Learned estimates of DFT results for possibly hypothetical materials (not first-principles results):

[ML-r²SCAN] TaHf3Ge4 (01-12) (No. 166): E_vac − E_F = 4.22 eV
[ML-r²SCAN] AlY2Ge2 (3 0 1) (No. 127): E_vac − E_F = 3.70 eV
[ML-GGA-PBEsol] Ag3Fr2 (0 0 1) (No. 71): E_vac − E_F = 1.67 eV
[ML-GGA-PBEsol] Cr2RuSi (1 0 2) (No. 123): E_vac − E_F = 4.90 eV
[ML-r²SCAN] BiTiLa (10-11) (No. 174): E_vac − E_F = 3.08 eV
[ML-r²SCAN] Al2Fe3Nb (10-13) (No. 164): E_vac − E_F = 4.29 eV
[ML-r²SCAN] La3Sc2Zn2Ir2Rh4 (P3m1), (10-12) surface: E_vac − E_F = 3.28 eV
[ML-r²SCAN] CaSb4Pb5 (Cmmm), (151) surface: E_vac − E_F = 3.94 eV
[ML-GGA-PBEsol] CaRu2Si2 (I4/mmm), (105) surface: E_vac − E_F = 3.71 eV
[ML-r²SCAN] Ir3MgLa2P4 (1 1 3) (No. 115): E_vac − E_F = 3.82 eV
[ML-r²SCAN] Pt6GaAl27HoY3 (1 1 0) (No. 75): E_vac − E_F = 4.10 eV
[ML-r²SCAN] V4BO8 (1 0 0) (No. 216): E_vac − E_F = 4.54 eV
[ML-r²SCAN] OsScGe (1 0 1) (No. 62): E_vac − E_F = 3.65 eV
[ML-r²SCAN] Al12Cr2MoBa3 (0 1 1) (No. 12): E_vac − E_F = 3.26 eV
[ML-r²SCAN] Yb4Sc28B7N (Im-3m), (110) surface: E_vac − E_F = 3.24 eV
[ML-r²SCAN] ordered Ti0.2Zr0.8Al (0001) (No. 186): E_vac − E_F = 3.68 eV